Values estimated by a neural network for real and hypothetical materials

With an ML model of the study of adsorption in HSE06+D4 (starting from r2SCAN+rVV10's structures), we obtain for a (0001) slab of ZrFe4B (P6/mmm) an E_ads(S) from HSE06+D4 of -3.14 eV.
With ML-RPBE, we obtain for the (111) surface of NiAlSi (F-43m) an energy of adsorption of OH (GGA-RPBE) of -0.98 eV.
With an ML model of the study of adsorption in HSE06+D4 (starting from r2SCAN's structures), we obtain for a (0001) slab of Li3Cu3Sn2 (R3m) an E_ads(Cl) from HSE06+D4 of -2.03 eV.
Calculations on the (010) surface of Ag2HgSiTe3Se (Cm) with ML-RPBE yield an energy of adsorption of CO (GGA-RPBE) of -0.24 eV.